Estimated by a model fitted to DFT

Crystal & Theory & Remark & Result \\
\hline
cubic TiW(110) [bcc (110)] deposited on rhombohedral Bi(01$\bar{1}$2) & estimated r2SCAN+rVV10 & - & ideal work of separation (W$_{sep}$) 2.6 J/m² \\
tetragonal TaO$_2$(110) deposited on fcc Cu(111) & estimated r2SCAN+rVV10 & - & ideal work of separation (W$_{sep}$) 1.5 J/m² \\
cubic Rb$_2$PbCl$_6$(111) deposited on cubic BeSe(111)A & estimated r2SCAN+rVV10 & - & ideal work of separation (W$_{sep}$) 1 J/m² \\
hexagonal AlB$_2$(10$\bar{1}$1) deposited on orthorhombic Ba$_2$PdF$_6$(100) & estimated r2SCAN+rVV10 & this method failed a lab check: work of separation & ideal work of separation (W$_{sep}$) 1.5 J/m² \\
hexagonal Pm(0001) deposited on orthorhombic Ru$_2$Si(001) & estimated r2SCAN+rVV10 & - & ideal work of separation (W$_{sep}$) 3.7 J/m² \\
Li(110) coating on Si-ended Ti$_3$SiC$_2$(0001) & estimated r2SCAN+rVV10 & this method has passed no lab check, and failed one on pairs that react & separation work 2.4 J/m² \\
I4/mcm Nb5Ge3(110) on P2/c InTaO4(010) & estimated r2SCAN+rVV10 & this method failed a lab check: work of separation & ideal work of separation (W$_{sep}$) 2.3 J/m² \\
hexagonal YCu$_5$(0001) deposited on bcc Cr(100) & estimated r2SCAN+rVV10 & - & ideal work of separation (W$_{sep}$) 2.8 J/m² \\
CsCl-type NdCd(100) deposited on cubic CoO(100) & estimated r2SCAN+rVV10 & this method failed a lab check: work of separation & ideal work of separation (W$_{sep}$) 1.8 J/m² \\
fcc Cu(100) deposited on hexagonal YCu$_5$(0001) & estimated r2SCAN+rVV10 & - & ideal work of separation (W$_{sep}$) 3.4 J/m² \\
P-3m1 PtTe2(0001) on F-43m CdS(111)A & estimated r2SCAN+rVV10 & this method failed a lab check: work of separation & ideal work of separation (W$_{sep}$) 0.4 J/m² \\
Ag(001) coating on LaGaO$_3$(100) & estimated r2SCAN+rVV10 & this method failed a lab check: a work of adhesion's change between two substrates & separation work 0.9 J/m² \\
rhombohedral NaInSe$_2$(11$\bar{2}$0) deposited on tetragonal HgCdTe$_2$(100) [zincblende (110)] & estimated r2SCAN+rVV10 & - & ideal work of separation (W$_{sep}$) 0.4 J/m² \\
cubic TmAu(100) deposited on cubic BaSnO$_3$(110) & estimated r2SCAN+rVV10 & this method failed a lab check: work of separation & ideal work of separation (W$_{sep}$) 3.5 J/m² \\
η′-Cu$_6$Sn$_5$(100) deposited on cubic MgTe$_2$(110) & estimated r2SCAN+rVV10 & this method failed a lab check: work of separation & ideal work of separation (W$_{sep}$) 1.1 J/m² \\
orthorhombic Si$_2$CN$_4$(100) deposited on cubic C(110) & estimated r2SCAN+rVV10 & - & ideal work of separation (W$_{sep}$) 2.1 J/m² \\